Values estimated by a neural network for known or invented materials (not first-principles results).

Crystal; Space group; Case; Theory; Remark; Result
Mg2MnN; P63/mmc; N migration by the vacancy mechanism, path: the easiest; ML-r2SCAN on a learned potential's paths; -; migration barrier Em 2.10 eV
a-Nb2O5–ZnO–SnO2 (37 mol% Nb2O5, 31.5 mol% ZnO, 31.5 mol% SnO2); -; -; ML-r2SCAN+rVV10; a learned potential made the glass; Young's modulus 88 GPa
BiYO3; Pnma; Bi and Y on each other's sites, charge: 0; ML-r2SCAN; -; energy cost of swapping two nearby atoms 0.97 eV
BaAu2O4; I4_1/a, No. 88; F_O; ML-r2SCAN with HSE06 band edges; further charges may be stable; (0/+) thermodynamic transition level above the valence band edge 1.80 eV
Au(001) on LaInO3(100) (orthorhombic perovskite structure); -; -; ML-r2SCAN+rVV10 with HSE06 band edges; -; n-type SBH 2.03 eV
K3Mg2US6; C2/m, No. 12; As_S, Δμ at the growth limit of lowest defect ΔHf; ML-r2SCAN with HSE06 band edges; further charges may be stable; ΔHf (EF = E_VBM + Eg/2) 1.43 eV
CdTe; P4_2/mnm, No. 136; -; ML-r2SCAN and r2SCAN+rVV10; -; static relative permittivity 9.8
Rb2Sc4O7; P-31m; at 300 K; ML-r2SCAN; -; lattice thermal conductivity κl in the absence of isotopic disorder 6.7 W m-1 K-1
LaPr3P4O16; P2_1/c, No. 14; -; ML-r2SCAN; -; high-frequency dielectric constant 3.26
rock-salt LiF(100)/tetragonal Ca4As2O(001) junction; -; -; ML-r2SCAN+rVV10 with HSE06 band edges; -; valence-band edge of the film above that of the substrate -6.28 eV
Na2CaCuV2O8; C2/c, No. 15; -; ML-r2SCAN; without LO-TO splitting; highest phonon wavenumber at q = 0 (without LO–TO splitting) 931 cm^-1
Co(N) alloy at 800 K; -; -; ML-r2SCAN; -; segregation free energy at grain boundaries (ΔF_seg) -0.59 eV